Estimates, from a fitted model

# ML-estimated thermal expansion coefficient [×10⁻⁶ K⁻¹]; ML-estimated heat conductivity [W/mK]; ML-estimated volume per atom [Å³]; ML-estimated formation enthalpy [eV/atom]; ML-estimated Debye temperature [kelvin]
Li₃AsF₆, 32.1 1.3 11.76 -2.72 344
BCe₂ (Pnma), 7.9 10 22.8 -0.27 214
Zr₀.₉Hf₀.₁C₀.₉₉, 7.0 29 13.17 -1.07 682
Mg₃.₄₉Nd₀.₀₀₁Y₀.₀₀₉Ga₂, 22.3 29 20.0 -0.17 319
Rb₀.₉₅Ag₀.₀₅F, 30.0 1.1 23.0 -2.75 219
EuGaCuSe₃, 11.7 1.2 24.0 -1.17 213
NiP₈, 10.1 5.7 17.07 -0.20 467
Rb₀.₀₈K₀.₉₂Cl (Fm3̄m), 38.7 3.5 31.8 -2.26 221